Rough figures, taken from calculations and perturbed at random.

Next is the SrZr0.25Ti0.75O3–LaAl0.75Y0.25O3 heterointerface, coherently strained to (001)-oriented SrTiO3 (remark: this method failed a lab check: barrier for electrons), where approximate dielectric-dependent hybrid + SOC puts the electron barrier from the first layer into the second at about 2.84 eV.
The approximate r2SCAN meta-GGA data give the activation energy of diffusion for migration of the Re(Ru)–Vac(Ru) pair in hcp Ru as about 5.20 eV.
Our approximate r2SCAN meta-GGA estimate of the segregation energy (from the interior of Si) for Cu_i at the Si/Si0.75Ge0.25(001) heterointerface (0.83×10¹⁴ per cm²) (remark: the alloy is an ordered stand-in) is about 0.0 eV.
System: Te_Ge or Te_Si at the Ge/Si(111) interface (1.95×10¹⁴ per cm²); functional: approximate HSE06 hybrid DFT; energy relative to the main interface site (in place of Ge, in the interior of Ge): 0.24 eV.
For the cubic CaTe(100)/monoclinic ScNbO4(010) interface, the approximate r²SCAN+rVV10 with HSE06 band edges conduction offset (film less substrate) is about 0.86 eV.
For the binding energy (positive if they attract) (N_O(-1) + v_O(+2) → N_O–v_O(+1)) of a pair made of N on the O site and an O vacancy defect in rhombohedral AlLaO3, approximate HSE06 hybrid DFT yields about 0.58 eV.
With approximate PBE0, the binding energy (positive if they attract) (Al_Hf(-1) + Ta_Hf(-4) → Al_Hf–Ta_Hf(-5)) for Al on Hf's site next to Ta on Hf's site in HfZrO4 (Pc, an ordered alloy) (remark: some electrons of Al_Hf–Ta_Hf(-5) may be the host's own; Al_Hf–Ta_Hf(-5) may not be converged; some electrons of Ta_Hf(-4) may be the host's own) is about -0.61 eV.
For the segregation energy (from the interior of Si) of B in place of Ge or Si at the interface of Si0.75Ge0.25 on Si(110) (0.6×10¹⁴ per cm²) (remark: the alloy is an ordered stand-in), approximate r2SCAN meta-GGA yields about -0.1 eV.
Evaluating the migration barrier (within the (1 0 -1) plane) for migration of the Ge(Ti)–Vac(Ti) pair in anatase TiO2 (net charge -4) (remark: The r2SCAN search in 96 sites also met a path whose top is at only about 2.0 eV) with approximate r2SCAN meta-GGA gives about 2.2 eV.
The transition level above valence band (+1/0) for a pair made of B on the Si site and the Na interstitial in α-quartz SiO2 (P3221, No. 154), according to approximate PBE0, is 1.38 eV.
In the approximate r²SCAN+rVV10 with HSE06 band edges description of 1L-YOBr/1L-In2Se3-tet, the electron barrier from the lower sheet into the upper is about 1.7 eV.
Estimated unrelaxed work of separation for a crystalline HfZr/ZrO2 stack, with 4.5 O/nm² at the interface (remark: a learned potential made the glass) (approximate r2SCAN meta-GGA): about 4.0 J/m².
Estimated migration barrier (in all three dimensions) for Li migration by the vacancy mechanism in CaF2 (Fm-3m, fluorite-type, on Ca's site, paired with a vacancy of Ca, charge -3) (remark: The guest and the vacancy have formal charges of one sign, so they may repel, and be kept together only by the definition) (approximate r2SCAN meta-GGA): about 1.89 eV.
Approximate r²SCAN+rVV10 with HSE06 band edges valence offset (film less substrate) for the tetragonal CuAlSe2(110)/rhombohedral Ba3V2O8(01-12) interface: about 2.8 eV.
We consider a pair made of Al on the Sc site and an O vacancy defect in C-type Sc2O3 (remark: at or just beyond a band edge in HSE06), for which the approximate r2SCAN meta-GGA transition level above valence band (-1/-2) is about 4.87 eV.
The value we adopt for the approximate r²SCAN with HSE06 band edges hole barrier of the 6H-SiC(0001)/MgIr2 interface (remark: this method failed its lab check) is 1.15 eV.
Property: segregation energy (from the interior of GaN); system: In0.25Ga0.75N on GaN(0001) with Cu incorporated interstitially at the interface (2.85×10¹⁴ per cm²); approximate HSE06 hybrid DFT value: -0.41 eV.
The short answer is that the approximate r2SCAN meta-GGA lowest energy found relative to the nearest pair (charge +2, 3.85 Å apart) for a pair made of substitutional Ge and substitutional Se in diamond cubic Si is about 0.18 eV.
